Values estimated by a neural network for possibly hypothetical materials

Calculations on monolayer SnS on Sb(0001) with ML-r2SCAN+rVV10 with HSE06 band edges (remark: this method failed a lab check) yield an n-type Schottky barrier of 1.09 eV.

With ML-r²SCAN, we obtain for a (0001)-oriented Ti₄CP₃ surface (P-3m1, #164) an electron work function of 5.42 eV.

With ML-r²SCAN, we obtain for a-Fe–Co–B (82 at.% Fe, 4 at.% Co and 14 at.% B) (remark: a learned potential made the glass) a formation energy of 0.06 eV atom⁻¹.

Calculations on Sb₃IrSe₈ in bilayer form with ML-r2SCAN+rVV10 (remark: this method failed a lab check) yield a work of separation of 0.334 J m-2.

Calculations on a (11-2)-oriented Sc₅Pt surface (C2/m, #12) with an ML model of the study of adsorption in HSE06 (starting from r2SCAN's structures) yield a HSE06 adsorption energy of H of -1.28 eV.

Calculations on I in an hcp Co matrix (T = 400 K) with ML-r²SCAN yield a GB segregation free energy of -1.18 eV.

Calculations on the junction between AgNbO3 and BiAl0.25Sc0.75O3 (substrate: KSbO3(001)) with an ML model of a dielectric-dependent hybrid + SOC (remark: this method failed a lab check) yield a barrier height for holes going from AgNbO₃ to BiAl₀.₂₅Sc₀.₇₅O₃ of -0.04 eV.

Calculations on HfMo₂ in contact with diamond(111) with ML-r2SCAN with HSE06 band edges (remark: this method failed a lab check) yield an n-type Schottky barrier of 4.18 eV.

Calculations on the Ir(001)–ilmenite-structured ZnTiO₃(0001) interface with ML-r2SCAN+rVV10 (remark: this method failed a lab check) yield a work of separation of 1.34 J m-2.

With ML-r²SCAN, we obtain for the Ti₃Si/amorphous SiO₂ interface (remark: a learned potential made the glass) a W_sep (unrelaxed) of 2.31 J m-2.

Calculations on F in Ni at 850 K with ML-r²SCAN yield a GB segregation free energy of -1.41 eV.

With ML-HSE, we obtain for the (001) surface of CsTlSiSeS2 (C2/m) (from the bulk band edges) an ionisation energy of 5.00 eV.

Calculations on Ti₃CsS₆ (P-3m1, #164) with ML-r²SCAN yield an intrinsic resistivity at 300 K of 121 μΩ-cm.

With ML-r2SCAN+rVV10, we obtain for MgCaSrAsP (Cmc2₁, #36) a bulk modulus K of 49.5 GPa.

Calculations on Pt₃MgNa₂ (P6₃/mmc, #194) with ML-r²SCAN yield a modulus of rigidity of 42.0 GPa.

With ML-r²SCAN, we obtain for SrZnNb4O12 (Amm2) a hole effective mass m_h* of 2.56 m_e.

With ML-r²SCAN, we obtain for PtCu₂Mg₈ (Immm, #71) a Drude plasma energy ħΩ_p of 5.89 eV.

Calculations on amorphous As36Sb19Te32Se13 with ML-r2SCAN with HSE06's shift (remark: a learned potential made the glass; this method failed a lab check) yield an estimated E_g (Tauc) of 0.75 eV.

With ML-RPBE, we obtain for the (110) surface of RbNiN2 (P4/mmm) a RPBE adsorption energy of O of 1.17 eV.

Calculations on non-crystalline Ge–Te–Se (21 at.% Ge, 20 at.% Te and 59 at.% Se) with ML-r²SCAN (remark: a learned potential made the glass) yield an ε_s of 11.1.

With ML-r²SCAN, we obtain for ZnIr₃ (Pm-3m, #221) (remark: without LO-TO splitting) a top zone-centre optical mode of 206 cm⁻¹.

Calculations on PbSr₂₆O₂₇ (Fm-3m, #225) with ML-HSE yield an estimated band gap E_g of 4.03 eV.

Calculations on AgTiCa₆N (P3m1, #156) with ML-r2SCAN+rVV10 yield a modulus of rigidity of 11.9 GPa.

Calculations on the GaAs₁₋ₓPₓ (x = 0.25)/Zn₀.₈₇₅Mg₀.₁₂₅S₀.₅Se₀.₅ interface, (110) orientation, at the in-plane lattice constant of GaAs with ML-HSE06 + SOC (remark: this method failed a lab check) yield a barrier height for holes going from GaAs₀.₇₅P₀.₂₅ to Zn₀.₈₇₅Mg₀.₁₂₅S₀.₅Se₀.₅ of 1.22 eV.